Predictions of a model fitted to DFT for possibly hypothetical materials

When a-Sn₀.₅₈Sc₀.₄₂O₁.₇₉ is calculated with ML-r2SCAN+rVV10 (remark: a learned potential made the glass), the formation energy E_f is -2.54 eV per atom.
We ran ML-r2SCAN+rVV10 on bilayer WCu2Te4 (remark: this method failed a lab check) and found that its ideal work of separation is 0.338 J m-2.
We ran ML-r²SCAN on the Sr₂CuF₆ (001) surface (space group Cmce) and found that its surface energy σ is 0.56 J m-2.
When the copper selenate (103) surface (space group I4₁/a) is calculated with ML-r²SCAN, the surface energy σ is 0.41 J m-2.
When ZnSn(SO4)2 (space group C2/m) is calculated with ML-r2SCAN+U, the predicted band gap is 4.42 eV.
We ran ML-r2SCAN+U on Mg2Ta3SnN3O15 (space group P-1) and found that its m_h is 7.5 m0.
When a Zr₂Ga contact on AlP(001) is calculated with ML-r2SCAN with HSE06 band edges (remark: this method failed a lab check), the n-type Schottky barrier height is 0.44 eV.
We ran an ML model of the study of adsorption in HSE06+D4 (starting from r2SCAN's structures) on the Ca₅Al₆Se₁₄ (110) surface (space group Cmc2₁) and found that its adsorption energy E_ads of OH calculated using HSE06 with the D4 dispersion correction is -0.01 eV.
When V₃Au₄ (space group Immm) is calculated with ML-r²SCAN, the average linear thermal expansivity at T = 300 K is 12.9 ×10⁻⁶ K⁻¹.
We ran ML-r2SCAN on a learned potential's paths on Pt diffusing interstitially in CoPt₆Cu (space group P4/mmm) (path: the easiest) and found that its migration energy barrier is 0.55 eV.
We ran ML-r2SCAN+rVV10 with HSE06 band edges on orthorhombic Pd₃B(010) on top of orthorhombic SiSe₂(100) (remark: this method failed a lab check) and found that its n-type Schottky barrier height is 0.60 eV.
We ran ML-HSE on KBaRbUO7 (space group Imma) and found that its predicted band gap is 2.70 eV.